# Neural-network predictions for real and hypothetical materials

ML-HSE06 hybrid DFT run on RbTaTeO6 (P4_122, no. 91) finished: predicted band-gap energy = 4.14 eV
ML-HSE06 with spin–orbit coupling run on Al0.125Ga0.875As0.5625P0.4375–Si0.21875Ge0.75Sn0.03125 heterointerface, pseudomorphic on Ge(001) (remark: this method failed a lab check) finished: E_v(Al0.125Ga0.875As0.5625P0.4375) - E_v(Si0.21875Ge0.75Sn0.03125) = -0.60 eV
ML-HSE06 with spin–orbit coupling run on In0.125Al0.6875Ga0.1875As–AlxGa1−xAs (x = 0.9375) heterointerface, pseudomorphic on Al0.5Ga0.5As(001) (remark: this method failed a lab check) finished: E_c(Al0.9375Ga0.0625As) - E_c(In0.125Al0.6875Ga0.1875As) = -0.11 eV
ML-HSE06 on a learned potential's paths run on AgAl3As2Se2 (P-4m2), Ag migration by the interstitial mechanism, charge: 1, path: the easiest finished: migration energy barrier = 0.12 eV
ML-r2SCAN+rVV10 with HSE06 band edges run on In(001)/ML WSi2N4 contact (remark: this method failed a lab check) finished: E_c − E_F at the interface = 0.88 eV
ML-HSE06 with spin–orbit coupling run on In0.5625Al0.4375As0.4375P0.5625/In0.5Al0.5As on GaSb(001) (remark: this method failed a lab check) finished: E_c(In0.5Al0.5As) - E_c(In0.5625Al0.4375As0.4375P0.5625) = -0.13 eV
ML-r2SCAN+rVV10 with HSE06 band edges run on film of MgCu2-type ScNi2(111) on cubic PbF2(111), lattice match 2 (remark: this method failed a lab check) finished: E_c − E_F at the interface = 1.63 eV
ML-r2SCAN+rVV10 run on La4CBiTe (Cmcm, no. 63), (010) face finished: specific surface energy = 0.64 J/m2